Output of a DFT surrogate for possibly hypothetical materials (not simulated directly).

## monoclinic K2SnSe2 (P21/c), Al_Sn center
an ML model of the study of a defect (r²SCAN+rVV10, against HSE06's band edges, with one trapped carrier's self-interaction removed) results
remark: further charges may be stable
defect's formation energy in mid-gap, under the growth that favours it: 1.08 eV

## orthorhombic Ba3TaAs3O (Pnma), Hf_Ta center
an ML model of the study of a defect (r²SCAN+rVV10, against HSE06's band edges) results
remark: further charges may be stable
defect's formation energy in mid-gap, under the growth that favours it: 0.33 eV

## AlF3 (Cmcm), interstitial Rh
an ML model of the study of a defect (r²SCAN, against HSE06's band edges) results
remark: further charges may be stable
defect's formation energy in mid-gap, under the growth that favours it: 3.74 eV

## orthorhombic ZnSiN2 (Pna21), Al_Si center, in the growth regime where the defect forms most readily
ML-r²SCAN with HSE06 band edges results
remark: further charges may be stable
formation energy with Fermi level in mid gap: 0.73 eV

## CaTiO3 (Pnma), Co on Ti's site
an ML model of the study of a defect (r²SCAN, against HSE06's band edges, with one trapped carrier's self-interaction removed) results
remark: further charges may be stable
defect's formation energy in mid-gap, under the growth that favours it: 0.57 eV

## tetragonal MgP2O6 (P4/n), Mg_i center, in the growth regime where the defect forms most readily
ML-r²SCAN with HSE06 band edges results
remark: further charges may be stable
formation energy with Fermi level in mid gap: 3.45 eV

## monoclinic Ba5SnTe6 (C2/m), H_i center, in the growth regime where the defect forms most readily
ML-r²SCAN+rVV10 with HSE06 band edges results
remark: further charges may be stable
formation energy with Fermi level in mid gap: 1.69 eV

## tetragonal AgZn2AlSe4 (I-4), H_i center
an ML model of the study of a defect (r²SCAN, against HSE06's band edges) results
remark: further charges may be stable
defect's formation energy in mid-gap, under the growth that favours it: 1.79 eV

## pucherite (BiVO4), W_V center, in the growth regime where the defect forms most readily
ML-r²SCAN with HSE06 band edges results
remark: further charges may be stable
formation energy with Fermi level in mid gap: -0.44 eV

## rhombohedral ordered PbZr0.5Ti0.5O3 (R3m), Tl_Pb center, in the growth regime where the defect forms most readily
ML-r²SCAN with HSE06 band edges results
remark: further charges may be stable
formation energy with Fermi level in mid gap: -0.11 eV

## feldspar-type SrGa2Si2O8, Lu_Sr center, in the growth regime where the defect forms most readily
ML-r²SCAN with HSE06 band edges results
remark: further charges may be stable
formation energy with Fermi level in mid gap: 0.99 eV

## tetragonal BiCuOSe (P4/nmm), Ni_Cu center
an ML model of the study of a defect (r²SCAN, against HSE06's band edges) results
remark: further charges may be stable
defect's formation energy in mid-gap, under the growth that favours it: 0.54 eV

## orthorhombic ordered MgSi0.4Sn0.6As2 (Pmm2), V_As center, in the growth regime where the defect forms most readily
ML-r²SCAN with HSE06 band edges results
remark: further charges may be stable
formation energy with Fermi level in mid gap: 1.60 eV

## ZrI2 (P21/m), interstitial H, in the growth that favours it most
ML-r²SCAN+rVV10 with HSE06 band edges results
remark: further charges may be stable
formation energy with Fermi level in mid gap: 0.70 eV

## tetragonal Ra2InO3Cl (P4/nmm), Ir_i center
an ML model of the study of a defect (r²SCAN, against HSE06's band edges) results
remark: further charges may be stable
defect's formation energy in mid-gap, under the growth that favours it: 3.73 eV

## trigonal ordered Ge0.25Si0.75O2 (P3221), Te_Ge center, in the growth regime where the defect forms most readily
ML-r²SCAN with HSE06 band edges results
remark: further charges may be stable
formation energy with Fermi level in mid gap: 2.17 eV

## cubic Si(CN2)2 (Pn-3m), H_i center
an ML model of the study of a defect (r²SCAN, against HSE06's band edges) results
remark: further charges may be stable
defect's formation energy in mid-gap, under the growth that favours it: 1.91 eV

## monoclinic Si2O3(SO3) (C2/m), O_i center, in the growth regime where the defect forms most readily
ML-r²SCAN+rVV10 with HSE06 band edges results
remark: further charges may be stable
formation energy with Fermi level in mid gap: 1.92 eV

## hexagonal AgCuGa2O4 (P-6m2), Mg_Ga center, in the growth regime where the defect forms most readily
ML-r²SCAN with HSE06 band edges results
remark: further charges may be stable
formation energy with Fermi level in mid gap: 0.13 eV

## cubic AlAs (F-43m), Si_Al center, in the growth regime where the defect forms most readily
ML-r²SCAN with HSE06 band edges results
remark: further charges may be stable
formation energy with Fermi level in mid gap: 0.33 eV

## tetragonal ordered MgSn0.5Ge0.5P2 (I-4), Te_P center, in the growth regime where the defect forms most readily
ML-r²SCAN with HSE06 band edges results
remark: further charges may be stable
formation energy with Fermi level in mid gap: 1.41 eV

## orthorhombic La2TiO5 (Pnma), Zr_La center, in the growth regime where the defect forms most readily
ML-r²SCAN with HSE06 band edges results
remark: further charges may be stable
formation energy with Fermi level in mid gap: -0.36 eV

## trigonal Y2O2S (P-3m1), F_S center, in the growth regime where the defect forms most readily
ML-r²SCAN with HSE06 band edges results
remark: further charges may be stable
formation energy with Fermi level in mid gap: -0.63 eV

## Ga7W2N11 (Pna21), N vacancy, in the growth that favours it most
ML-r²SCAN with HSE06 band edges results
remark: further charges may be stable
formation energy with Fermi level in mid gap: 1.35 eV

## monoclinic RhAsSe (P21/c), V_Rh center, in the growth regime where the defect forms most readily
ML-r²SCAN with HSE06 band edges results
remark: further charges may be stable
formation energy with Fermi level in mid gap: 2.70 eV

## tetragonal CuAlS2 (I-42d), H_i center
an ML model of the study of a defect (r²SCAN+rVV10, against HSE06's band edges) results
remark: further charges may be stable
defect's formation energy in mid-gap, under the growth that favours it: 1.86 eV

## BaSi2 (Pnma), Sb on Si's site, in the growth that favours it most
ML-r²SCAN with HSE06 band edges results
remark: further charges may be stable
formation energy with Fermi level in mid gap: 0.86 eV

## rhombohedral ordered GeTe0.5Se0.5 (R3m), N_Se center, in the growth regime where the defect forms most readily
ML-r²SCAN+rVV10 with HSE06 band edges results
remark: further charges may be stable
formation energy with Fermi level in mid gap: 1.90 eV

## MgAlF5 (C2221), F vacancy, in the growth that favours it most
ML-r²SCAN with HSE06 band edges results
remark: further charges may be stable
formation energy with Fermi level in mid gap: -0.40 eV

## orthorhombic Ca2Ge (Pnma), Y_Ca center, in the growth regime where the defect forms most readily
ML-r²SCAN with HSE06 band edges results
remark: further charges may be stable
formation energy with Fermi level in mid gap: 0.03 eV

## V4Cd6P6O31 (P63), interstitial Ag
an ML model of the study of a defect (r²SCAN, against HSE06's band edges, with one trapped carrier's self-interaction removed) results
remark: further charges may be stable
defect's formation energy in mid-gap, under the growth that favours it: 0.69 eV